{"formula": "La0.5Y0.5Al0.5In0.5O3/NaSbO3 heterostructure, coherently strained to (001)-oriented BaTiO3", "xc": "an ML model of a dielectric-dependent hybrid + SOC", "remark": "this method failed a lab check", "Ev(first layer) - Ev(second layer) [eV]": 0.39}